Estimates from a network trained on simulations for known or invented materials (not first-principles results)

Q: What does ML-r²SCAN+rVV10 give for trigonal potassium plutonium chloride (K2PuCl6) (#164)?
A: The effective mass of a hole (m*h) is 4.1 mₑ.

Q: What does ML-r²SCAN give for cubic Cu-Ni-Be-Sn compound CuNiBeSn (#216)?
A: The ΔHf is 0.01 eV/atom.

Q: What does ML-r²SCAN give for monoclinic Cu2CdSiSe3S (#8)?
A: The incompressibility is 71 GPa.

Task: estimate the ML-r²SCAN+rVV10 with HSE06 band edges result for a film of ScNiBi(110) on BeSe(110).
Answer: valence band offset Ev(ScNiBi) − Ev(BeSe) 2.07 eV